Task: estimate the ML-r²SCAN+U and HSE06 result for double perovskite Ca2CoTeO6.
Answer: high-frequency dielectric constant ε∞ 3.77

Task: estimate the ML model of a dielectric-dependent hybrid with spin–orbit coupling result for KSbO3/Sr0.5Pb0.5TiO3 on SrTiO3(001) (remark: this method failed a lab check).
Answer: band offset VBM(first layer) − VBM(second layer) -1.57 eV

Q: What does ML-DFT (PBEsol) give for hexagonal Ti4Ta2C4Sb3(10-10) (#187)?
A: The workfunction is 4.21 eV.

Q: What does ML-r²SCAN with hybrid band edges give for amorphous SixHf1−xO2 (x = 0.6) on top of InP (remark: a learned potential made the glass; this method failed a lab check)?
A: The conduction-edge offset (insulator relative to the semiconductor) is 3.72 eV.